Machine-learning estimates, not calculations

{"compound": "zinc-blende InP", "system": "Cl_P bound to a nearest-neighbour P vacancy carrying total charge +1", "method": "surrogate r2SCAN", "long-range migration barrier [eV]": 2.16}
{"compound": "GaSb", "space_group": "F-43m", "system": "Hf_Ga-V_Ga pair carrying total charge +2, zinc-blende", "method": "surrogate r2SCAN", "migration enthalpy [eV]": 1.86}